A fitted model's guesses for materials that may not exist

1. Sr5Mo2O10 (space group C222_1): ML-r2SCAN and HSE06 static dielectric constant 20.6
2. Rb2Hf(PO4)2 (01-11) surface (space group P-3): ML-DFT-r2SCAN ionization energy 6.12 eV
3. ZnSO3 (space group C2/m): ML-r2SCAN+rVV10 electron effective mass 0.92 electron masses
4. a-SiO2/a-HfO2 (Mo oxide layer): ML-DFT-r2SCAN (remark: a learned potential made the glass; this method failed a lab check; the HfO2 is largely crystalline) threshold shift -0.245 V
5. PbNi/Al2O3 interface: ML-DFT-r2SCAN (remark: a learned potential made the glass; this method failed a lab check) effective work function 4.15 eV
6. Sr(111) on Nb2O5(111) (B-type pentoxide structure): ML-r2SCAN+rVV10 (remark: this method failed a lab check) work of separation 2.14 J/m²
7. K2ThGa3P3S7O9 (space group C2/c), vacancy on the P sublattice, at the allowed chemical potentials that minimize its formation energy: ML-r2SCAN+rVV10 with HSE06 band edges (remark: further charges may be stable) formation energy with Fermi level in mid gap 3.82 eV
8. SrCo2O4 (space group P4122): ML-r2SCAN, quasi-harmonic to first order mean linear thermal expansion at 300 K by r2SCAN 8.3 10⁻⁶/K